Estimated by a model fitted to DFT

With ML-r2SCAN+rVV10, we obtain for a Ta2C(01-11)/tetragonal PbTiO3(100) stack (remark: this method failed a lab check: work of separation) an ideal work of separation of 2.41 J m⁻². With ML-r2SCAN+rVV10, we obtain for a PdCoO2(01-12)/LuPd(110) stack an ideal work of separation of 3.23 J m⁻². With ML-r2SCAN+rVV10, we obtain for a rhombohedral LaAlO3(10-14)/YAlO3(001) stack an ideal work of separation of 3.79 J m⁻². With ML-r2SCAN+rVV10, we obtain for a Fe3Al2Si4(010)/CsH(110) stack (remark: this method failed a lab check: work of separation) an ideal work of separation of 1 J m⁻². With ML-r2SCAN+rVV10, we obtain for a Pd4Se(001)/Rh(111) stack an ideal work of separation of 3.55 J m⁻². With ML-r2SCAN+rVV10, we obtain for a Ru7B3(10-10)/V2C(010) stack an ideal work of separation of 5.09 J m⁻². With ML-r2SCAN+rVV10, we obtain for a Ti3AlC2(0001)/Nb5N6(0001) stack an ideal work of separation of 2.15 J m⁻². With ML-r2SCAN+rVV10, we obtain for Pm-3m YMg(100) on Fm-3m Ni(111) an ideal work of separation of 3.68 J m⁻².